Surrogate-model predictions

{"compound": "m-ZrO2", "system": "pair made of a B substitutional on Zr and an O self-interstitial", "method": "ML-HSE06 hybrid DFT", "association energy (> 0 is attractive) for (B_Zr–O_i)^{+1} from B_Zr^{0} + O_i^{+1} [eV]": 1.75}
{"compound": "cubic SiC", "space_group": "F-43m, no. 216", "system": "Sn_i migration, 3C, q = 0", "method": "surrogate HSE06 hybrid DFT", "migration barrier [eV]": 2.28}